Estimates from a network trained on simulations for possibly hypothetical materials.

formula, functional, remark, material density [g cm⁻³]
amorphous Fe49Y40Zr11 oxide, ML-r2SCAN+rVV10, a learned potential made the glass, 5.26
a-Zn0.74Ta0.2Ti0.06, ML-DFT-r2SCAN, a learned potential made the glass, 9.51
melt-quenched amorphous In0.48Al0.36Zn0.1Ga0.06O1.45, ML-r2SCAN+rVV10, a learned potential made the glass, 5.44
melt-quenched amorphous Si0.6B0.32P0.08O1.88, ML-r2SCAN+rVV10, a learned potential made the glass, 2.12
a-Fe0.74Ge0.12Co0.08Al0.06, ML-DFT-r2SCAN, a learned potential made the glass, 7.51
melt-quenched amorphous La0.31K0.27Al0.26Hf0.16O1.31, ML-r2SCAN+rVV10, a learned potential made the glass, 5.20
melt-quenched amorphous Al0.73Ti0.13Zr0.11La0.03O1.62, ML-r2SCAN+rVV10, a learned potential made the glass, 3.73
amorphous Zn58Sn33In9 oxide, ML-r2SCAN+rVV10, a learned potential made the glass, 6.20
melt-quenched amorphous zirconium barium hafnium silicon oxynitride (Zr0.33Ba0.33Hf0.21Si0.13O1.036N0.423), ML-r2SCAN+rVV10, a learned potential made the glass, 5.87
melt-quenched amorphous aluminum boron silicon oxynitride (Al0.51B0.27Si0.22O1.232N0.252), ML-r2SCAN+rVV10, a learned potential made the glass, 2.68
melt-quenched amorphous Ti0.55Bi0.36W0.09O1.91, ML-r2SCAN+rVV10, a learned potential made the glass, 6.28
melt-quenched amorphous zirconium hafnium silicon oxynitride (Zr0.72Hf0.16Si0.12O1.687N0.209), ML-r2SCAN+rVV10, a learned potential made the glass, 5.86